formula  space group  functional  remark  result
a-Si-S-Sb-Se (33 at.% S, 25 at.% Sb and 9 at.% Se, balance Si)  -  ML-HSE  a learned potential made the glass  estimated gap without tail states 2.02 eV
W-Si metallic glass (18 at.% Si, balance W)  -  ML-r²SCAN  a learned potential made the glass  density 16.49 g/cm³
Cu<sub>2</sub>Rh<sub>4</sub>Sc<sub>7</sub>Y  C2/m, No. 12  ML-r²SCAN  -  plasma frequency 3.06 eV
CdMnO<sub>4</sub>Sn  P31m, No. 157  ML-r2SCAN+U and HSE06  -  static dielectric constant 10.6